According to ML-r²SCAN+rVV10 with HSE06 band edges, rhombohedral MgCN$_{2}$(01-12) deposited on 4H SiC(0001)A has a VBO (MgCN$_{2}$ − SiC) of -1.43 eV.

At the ML-r²SCAN+rVV10 with HSE06 band edges level, Cmc21 K2Se3(010) on C2/m Gd3BiO3(100) (remark: 4f levels left out) shows a VBO (K$_{2}$Se$_{3}$ − Gd$_{3}$BiO$_{3}$) of -1.97 eV.